Task: estimate the ML-DFT (r2SCAN) result for the (201) surface of Cs2PbSnBi2 (Pnma).
Answer: surface energy γ 0.15 J/m^2

Q: What does ML-r²SCAN+rVV10 and HSE06 give for Ag(TeF6)2 (P-1)?
A: The static ε_r is 5.00.

Q: What does ML-r²SCAN+rVV10 give for CoAl(110) on TiO2(101) (anatase structure) (remark: this method failed a lab check)?
A: The interface separation energy is 1.09 J/m^2.

Q: What does ML-DFT (r2SCAN) give for the (100) surface of Sr3Pt4Sn4 (I-43m)?
A: The workfunction is 3.53 eV.

Q: What does ML-r²SCAN+rVV10 give for triclinic MoAs4H16C12SO2 (#2)?
A: The hole mass is 8.6 m0.

Q: What does ML-HSE06+SOC give for the indium arsenide–Al0.9375Ga0.0625As0.0625Sb0.9375 heterointerface, coherently strained to (110)-oriented GaSb (remark: this method failed a lab check)?
A: The conduction band lineup (Al0.9375Ga0.0625As0.0625Sb0.9375 measured from InAs) is 1.44 eV.

Q: What does ML-DFT (r2SCAN) give for Rb2Ti2O5 (C2/m)?
A: The shear modulus μ is 27.9 GPa.

Q: What does ML-r²SCAN+rVV10 give for 1L MoSi2N4/tantalum carbide (100)?
A: The W_ad (unrelaxed) is 0.48 J/m^2.